Surrogate-model predictions for possibly hypothetical materials (not simulated directly).

[ML-r2SCAN+rVV10] interface between Ag(001) and molybdenum disilicide-structured MoSi₂(101) (remark: this method failed a lab check): work of separation W_sep = 2.38 J/m^2
[ML-r2SCAN+rVV10] Y3CBi in Pm-3m, (100) surface: workfunction = 2.96 eV
[ML-DFT (r2SCAN)] BaMnCu₂Pt₈Au₄ in Pm-3m, No. 221: E_form = -0.25 eV atom⁻¹
[ML-r2SCAN+rVV10 with HSE06 band edges] orthorhombic TiB(210)/cubic BAs(110) contact, coincidence cell 2 (remark: this method failed a lab check): electron injection barrier = 1.19 eV
[ML-DFT (r2SCAN)] Gd₂Cr₃B₂₀O₂ in P3₁, No. 144: E_form = -0.63 eV atom⁻¹
[ML-r2SCAN+rVV10] FeB₆H₂O₄N₂·2H₂O in P-1, No. 2 (remark: without LO-TO splitting): top zone-centre optical mode = 3276 cm-1
[ML-r2SCAN+rVV10] K₉Hg₅TlTe₅ in P1, No. 1: E_form = -0.80 eV atom⁻¹
[ML-r2SCAN+U] Li₂Mn₃TiO₈ in C2/m, No. 12: bulk modulus B = 119 GPa